At the ML-r²SCAN level, LaZr4N4 [No. 87] shows a room-temperature resistivity of 37 uOhm cm.
At the ML-r²SCAN level, LiRh2Ga [Fm-3m] shows a room-temperature resistivity of 6 uOhm cm.
According to ML-r²SCAN, BaSrNi4P4 [No. 164] has a room-temperature resistivity of 29 uOhm cm.
At the ML-r²SCAN level, BaNiSi [No. 198] shows a room-temperature resistivity of 46 uOhm cm.
According to ML-r²SCAN, ScTc2 [P63/mmc] has a room-temperature resistivity of 75 uOhm cm.
At the ML-GGA-PBEsol level, Ti3Mn6Sb6Te14 [C2/m] shows a room-temperature resistivity of 129 uOhm cm.
At the ML-GGA-PBEsol level, Ca3Ti2Ga5Cu9Ni2 [C2/m] shows a room-temperature resistivity of 49 uOhm cm.
According to ML-PBEsol + SOC, Li3Hg [Fm-3m] has a room-temperature resistivity of 21 uOhm cm.